Machine-learning estimates, not calculations

| compound | functional | remark | work of separation [J/m²] |
|---|---|---|---|
| Ta<sub>2</sub>N (11-2-1)/PtSi (011) | ML-r2SCAN+rVV10 | - | 3.35 |
| Pm-3m Ni3Si(111) on Pm-3m LaCd(111) | ML-r2SCAN+rVV10 | - | 2.66 |
| NbB<sub>2</sub> (11-20)/Pd<sub>5</sub>B<sub>2</sub> (100) | ML-r2SCAN+rVV10 | - | 3.32 |
| P63/mmc Tc(0001) on Fm-3m NiSi2(110) | ML-r2SCAN+rVV10 | - | 4.08 |
| Pm-3m ThTe(111) on P6/mmm ZrB2(0001) | ML-r2SCAN+rVV10 | - | 4.02 |
| InGaP<sub>2</sub> (112) [zincblende (110)]/CsHgF<sub>3</sub> (110) | ML-r2SCAN+rVV10 | - | 1.35 |
| NbAs (001)/Ga<sub>3</sub>PO<sub>7</sub> (11-20) | ML-r2SCAN+rVV10 | this method failed a lab check: work of separation | 3.46 |
| hexagonal Co (10-10)/BaSiF<sub>6</sub> (11-20) | ML-r2SCAN+rVV10 | this method failed a lab check: work of separation | 0.38 |
| Zr<sub>2</sub>InN (10-10)/Th<sub>3</sub>N<sub>4</sub> (0001) | ML-r2SCAN+rVV10 | this method failed a lab check: work of separation | 1.51 |
| anti-anatase-structured Mo<sub>2</sub>N (001) covered by Fe (110) | ML-r2SCAN+rVV10 | this method has passed no lab check, and failed one on pairs that react | 3.96 |
| Cd (0001)/BeSe (110) | ML-r2SCAN+rVV10 | this method failed a lab check: work of separation | 0.4 |
| I41/amd Mo2N(001) on P4/mbm Ta3B2(110) | ML-r2SCAN+rVV10 | - | 4.44 |